Predictions of a model fitted to DFT for real and hypothetical materials (not simulated directly).

With ML-r2SCAN+rVV10, we obtain for amorphous Ti51Zr28La21 oxide (remark: a learned potential made the glass) a Young's modulus of 115 GPa. Calculations on non-crystalline Hf0.6Ta0.24C0.16 (2.067 g/cc) with ML-r2SCAN+rVV10 (remark: a learned potential made the glass) yield a Young's modulus of 119 GPa. Calculations on amorphous Ge52Ga25Te23 with ML-r2SCAN+rVV10 (remark: a learned potential made the glass) yield a Young's modulus of 63 GPa. Calculations on glassy Sn0.65Se0.35 with ML-r2SCAN+rVV10 (remark: a learned potential made the glass) yield a Young's modulus of 33 GPa. With ML-r²SCAN, we obtain for non-crystalline Co0.47Ti0.16Si0.08B0.29 (remark: a learned potential made the glass; the modulus is about 15% above a fully relaxed glass's) a Young's modulus of 212 GPa. With ML-r2SCAN+rVV10, we obtain for glassy Ti0.56B0.24Bi0.2O1.78 (remark: a learned potential made the glass) a Young's modulus of 84 GPa. With ML-r2SCAN+rVV10, we obtain for amorphous Si43Al36B21 oxide (remark: a learned potential made the glass) a Young's modulus of 70 GPa. Calculations on non-crystalline Cu0.89Ga0.04P0.07 with ML-r²SCAN (remark: a learned potential made the glass; the modulus is about 15% above a fully relaxed glass's) yield a Young's modulus of 87 GPa. With ML-r2SCAN+rVV10, we obtain for glassy N-H-Si (32 at.% H and 30 at.% Si, balance N, 1.820 g/cc) (remark: a learned potential made the glass) a Young's modulus of 63 GPa. With ML-r2SCAN+rVV10, we obtain for amorphous P56Hf24La20 oxide (remark: a learned potential made the glass) a Young's modulus of 65 GPa. Calculations on non-crystalline Co0.53Al0.22Zr0.15Ga0.1 with ML-r²SCAN (remark: a learned potential made the glass; the modulus is about 15% above a fully relaxed glass's) yield a Young's modulus of 134 GPa. With ML-r2SCAN+rVV10, we obtain for amorphous Al63Hf27Si10 oxide (remark: a learned potential made the glass) a Young's modulus of 145 GPa. Calculations on amorphous B34Si33P33 oxide with ML-r2SCAN+rVV10 (remark: a learned potential made the glass) yield a Young's modulus of 49 GPa. Calculations on amorphous Si61C16H9N14 at 2.494 g/cm³ with ML-r2SCAN+rVV10 (remark: a learned potential made the glass) yield a Young's modulus of 157 GPa. Calculations on glassy Si0.68In0.11Ge0.11B0.1O1.895 with ML-r2SCAN+rVV10 (remark: a learned potential made the glass) yield a Young's modulus of 58 GPa. Calculations on amorphous Y52Nb28Sn20 oxynitride with 25% N with ML-r2SCAN+rVV10 (remark: a learned potential made the glass) yield a Young's modulus of 114 GPa. Calculations on glassy Sr–Si–C (10 at.% Sr, 40 at.% Si and 50 at.% C, 2.400 g/cc) with ML-r2SCAN+rVV10 (remark: a learned potential made the glass) yield a Young's modulus of 163 GPa. With ML-r2SCAN+rVV10, we obtain for amorphous Si91N9 at 2.479 g/cm³ (remark: a learned potential made the glass) a Young's modulus of 128 GPa. Calculations on glassy La0.58Si0.28Zr0.14O1.71 with ML-r2SCAN+rVV10 (remark: a learned potential made the glass) yield a Young's modulus of 84 GPa. With ML-r2SCAN+rVV10, we obtain for glassy Si0.24C0.68O0.08 (2.699 g/cc) (remark: a learned potential made the glass) a Young's modulus of 252 GPa. With ML-r2SCAN+rVV10, we obtain for amorphous Si49Fe29Hf22 oxynitride with 41% N (remark: a learned potential made the glass) a Young's modulus of 130 GPa. Calculations on glassy Ba0.66Mg0.25Ti0.09O1.09 with ML-r2SCAN+rVV10 (remark: a learned potential made the glass) yield a Young's modulus of 49 GPa. With ML-r2SCAN+rVV10, we obtain for glassy Ge0.18Se0.29S0.53 (remark: a learned potential made the glass) a Young's modulus of 12 GPa. With ML-r2SCAN+rVV10, we obtain for glassy B (2.249 g/cc) (remark: a learned potential made the glass) a Young's modulus of 287 GPa.